formula  functional  remark  CBO (Al₀.₅Ga₀.₅Sb relative to GaAs₀.₁₈₇₅Sb₀.₈₁₂₅) [eV]
GaAs₀.₁₈₇₅Sb₀.₈₁₂₅/Al₀.₅Ga₀.₅Sb heterojunction (substrate: InAs₀.₃₁₂₅Sb₀.₆₈₇₅(001))  ML-HSE06+SOC  this method failed a lab check  0.68